Surrogate-model predictions for possibly hypothetical materials (not simulated directly):

| compound | space group | system | functional | remark | result |
|---|---|---|---|---|---|
| MgSn2Cl6 | C2/m | - | ML-r2SCAN+rVV10 | - | electron band mass 0.7 m₀ |
| amorphous Al46Ca35Sb19 oxide | - | - | ML-DFT-r2SCAN | a learned potential made the glass | predicted energy gap including band tails 3.5 eV |
| Sr2CsNiF6 | I4/mmm | - | ML-r2SCAN+U | - | predicted band gap Eg 1.9 eV |
| amorphous Ge29As25Sb4Se42 | - | - | ML-r2SCAN+rVV10 | a learned potential made the glass | volumetric mass density 4.7 g cm⁻³ |
| Ag2BiGaTe4 | C2/c | V on Bi's site | ML-DD-RSH-CAM | further charges may be stable | (0/1+) charge transition level above the VBM 0.0 eV |
| Au2Ga on diamond(001) | - | - | ML-DFT-r2SCAN | - | interfacial energy γ 4.0 J/m² |
| amorphous As49Sb11Se40 | - | - | ML-r2SCAN+D3 | a learned potential made the glass | predicted Eg excluding tail states 1.5 eV |
| TaMoSi | #62 | - | ML-DFT-HSE06 | - | predicted band gap Eg 0.0 eV |
| SrIn2O4 | P-4m2 | Sm on In's site | ML-DFT-HSE06 | further charges may be stable; 4f levels left out | (0/1+) charge transition level above the VBM 0.5 eV |
| amorphous Sn52Ga35Zn13 oxide | - | - | ML-r2SCAN+rVV10 | a learned potential made the glass | E-modulus 126 GPa |
| CaY2Te4(11-1) | #10 | - | ML-RPBE | - | E_ads(H) from RPBE 1.0 eV |
| La3TiSbMoIr(100) | #99 | - | ML-DFT-r2SCAN | - | specific surface energy 1.0 J/m² |